Surrogate-model predictions

{"formula": "C", "sg": "Fd-3m", "case": "+1 state of Ni interstitial, diamond-cubic", "xc": "surrogate r2SCAN", "rate-limiting migration barrier [eV]": 0.92}
{"formula": "TiO2", "sg": "I41/amd", "case": "As migration by the interstitial mechanism, anatase, charge -1", "xc": "ML-predicted HSE06", "activation energy for migration [eV]": 1.13}
{"formula": "Al2O3", "case": "Br interstitial [+3], corundum", "xc": "ML-estimated r2SCAN", "migration barrier [eV]": 2.66}
{"formula": "CdTe", "sg": "F-43m", "case": "B interstitial with charge 0, zinc-blende", "xc": "estimated HSE06", "energy barrier for diffusion (excluding formation) [eV]": 0.84}
{"formula": "HfO2", "sg": "Pca21", "case": "-1 state of interstitial N atoms, polar orthorhombic", "xc": "ML-HSE06", "migration energy [eV]": 1.16}
{"formula": "wurtzite ZnO", "case": "Zn-site Ba with an adjacent Zn vacancy in charge state -2", "xc": "estimated r2SCAN", "migration energy [eV]": 1.57}
{"formula": "SiC", "case": "S on the Si site paired with a Si vacancy carrying total charge -1, 3C", "xc": "surrogate r2SCAN", "migration enthalpy [eV]": 4.15}
{"formula": "TiC", "sg": "Fm-3m", "case": "Pd migration by the vacancy mechanism, rock-salt, on C's site, paired with a vacancy of C", "xc": "ML-predicted r2SCAN", "long-range migration barrier [eV]": 4.54}
{"formula": "zinc-blende InP", "case": "vanadium diffusing interstitially, charge state 0", "xc": "surrogate r2SCAN", "migration barrier [eV]": 1.01}
{"formula": "HfZrO4", "sg": "Pc", "case": "Cr migration by the interstitial mechanism, ordered ferroelectric, charge 0", "xc": "estimated r2SCAN", "energy barrier for diffusion (excluding formation) [eV]": 1.91}
{"formula": "NiSi2", "case": "interstitially diffusing F, fluorite-type", "xc": "surrogate r2SCAN", "activation energy for migration [eV]": 0.72}
{"formula": "BeO", "case": "-1 state of Ga_Be + V_Be complex, wurtzite", "xc": "ML-r2SCAN", "kinetic barrier to long-range diffusion [eV]": 2.02}
{"formula": "zinc-blende ZnSe", "case": "In_Zn + V_Zn complex in charge state -1", "xc": "estimated r2SCAN", "migration barrier [eV]": 1.52}
{"formula": "ZrO2", "case": "Zn in interstitial configuration in charge state 0, monoclinic", "xc": "surrogate r2SCAN", "migration enthalpy [eV]": 2.14}
{"formula": "Y2O3", "sg": "Ia-3", "case": "Pd interstitial [+4], bixbyite", "xc": "estimated HSE06", "rate-limiting migration barrier [eV]": 1.9}
{"formula": "ZnS", "sg": "F-43m", "case": "Pd on interstitial sites, q = +2, zinc-blende", "xc": "surrogate r2SCAN", "migration enthalpy [eV]": 0.77}